# Estimates from a network trained on simulations for real and hypothetical materials

| Formula | Symmetry | Functional | Result |
|---|---|---|---|
| Mg2Al9In2Te2As11 | P2/m | ML-r²SCAN | effective longitudinal optical phonon frequency 34 meV |
| Ca₃SiO(100) covered by TiW(100) [bcc (100)] | - | ML-r2SCAN+rVV10 | dipole potential step across the interface 1.9 eV |
| Hf₃Ti₃MoC₇ | R3̄ | ML-r²SCAN | crystal binding energy relative to isolated atoms 7.5 eV atom⁻¹ |
| Mg₃VMn₈ | P1 | ML-r²SCAN | largest sphere-integrated spin magnetic moment 3.6 Bohr magnetons |